ML-DFT-r2SCAN predicts that BeCa₂Co₄Ge₃ [P4̄m2, #115] has a shear modulus of elasticity of 49 GPa.